Machine-learning estimates, not calculations

According to ML-predicted r2SCAN+rVV10, a ZnTe(111)B/hexagonal CdSe(0001)A junction has a work of interfacial separation of 1.3 J/m^2. According to ML-predicted r2SCAN+rVV10, a RuAl(100)/ZnGa$_{2}$O$_{4}$(100) junction (remark: this method failed a lab check: work of separation) has a work of interfacial separation of 3.1 J/m^2. At the ML-predicted r2SCAN+rVV10 level, a Tc(10$\bar{1}$0)/InF$_{3}$(10$\bar{1}$1) junction (remark: this method failed a lab check: work of separation) shows a work of interfacial separation of 1.8 J/m^2. At the ML-predicted r2SCAN+rVV10 level, a rhombohedral Al$_{2}$O$_{3}$(0001)/BaSe$_{3}$(100) junction shows a work of interfacial separation of 0.8 J/m^2. At the ML-predicted r2SCAN+rVV10 level, Pm-3m ScRh3(100) on Pm-3m ErMg(111) shows a work of interfacial separation of 4.1 J/m^2. At the ML-predicted r2SCAN+rVV10 level, Ni(001) bonded to N-terminated tungsten carbide-type TaN(0001) (remark: this method has passed no lab check, and failed one on pairs that react) shows a work of separation (WoS) of 4.1 J/m^2. According to ML-predicted r2SCAN+rVV10, a BaSe(100)/TlF(100) junction has a work of interfacial separation of 0.3 J/m^2. According to ML-predicted r2SCAN+rVV10, a TiSi$_{2}$(111) [Fddd]/TiSi(210) junction has a work of interfacial separation of 2.7 J/m^2. At the ML-predicted r2SCAN+rVV10 level, a LaPd$_{3}$(100)/RbHoSe$_{2}$(0001) junction (remark: this method failed a lab check: work of separation) shows a work of interfacial separation of 0.5 J/m^2. According to ML-predicted r2SCAN+rVV10, Fm-3m Rh(110) on P-6m2 LiPd(10-10) has a work of interfacial separation of 3.4 J/m^2. At the ML-predicted r2SCAN+rVV10 level, a Zr(10$\bar{1}$0)/LuIr$_{2}$(110) junction shows a work of interfacial separation of 4.8 J/m^2. At the ML-predicted r2SCAN+rVV10 level, a ScGe(111)/In(110) junction shows a work of interfacial separation of 1.3 J/m^2. According to ML-predicted r2SCAN+rVV10, a ZrB$_{2}$(10$\bar{1}$1)/Ti$_{4}$O$_{5}$(001) junction has a work of interfacial separation of 2.9 J/m^2. At the ML-predicted r2SCAN+rVV10 level, Pd(111) on Re-ended ReB2(0001) (rhenium diboride structure) (remark: this method has passed no lab check, and failed one on pairs that react) shows a work of separation (WoS) of 5 J/m^2. At the ML-predicted r2SCAN+rVV10 level, Fm-3m ErAs(100) on P6/mmm NbB2(0001) shows a work of interfacial separation of 2.8 J/m^2. At the ML-predicted r2SCAN+rVV10 level, P-3m1 MgBe2N2(0001) on P2/c ScNbO4(010) shows a work of interfacial separation of 0.9 J/m^2. According to ML-predicted r2SCAN+rVV10, V(110) bonded to N-terminated tungsten carbide-type TaN(10$\bar{1}$2) (remark: this method has passed no lab check, and failed one on pairs that react) has a work of separation (WoS) of 4.4 J/m^2. According to ML-predicted r2SCAN+rVV10, a hexagonal La(0001)/AuSn(0001) junction has a work of interfacial separation of 3.2 J/m^2. At the ML-predicted r2SCAN+rVV10 level, a CuAu$_{3}$(100)/Lu(10$\bar{1}$0) junction shows a work of interfacial separation of 3.9 J/m^2. According to ML-predicted r2SCAN+rVV10, an YCrO$_{3}$(100)/rhombohedral LaAlO$_{3}$(10$\bar{1}$4) junction has a work of interfacial separation of 3.4 J/m^2. According to ML-predicted r2SCAN+rVV10, R-3c IrF3(10-11) on R-3m MgCN2(01-12) has a work of interfacial separation of 1 J/m^2. At the ML-predicted r2SCAN+rVV10 level, a Pd(111)/YMg(110) junction shows a work of interfacial separation of 4.2 J/m^2. At the ML-predicted r2SCAN+rVV10 level, a Cs$_{2}$PtC$_{2}$(11$\bar{2}$0)/Sr$_{3}$SiO$_{5}$(110) junction shows a work of interfacial separation of 0.9 J/m^2. According to ML-predicted r2SCAN+rVV10, a MoP$_{2}$(010)/Zr(10$\bar{1}$1) junction has a work of interfacial separation of 3.8 J/m^2.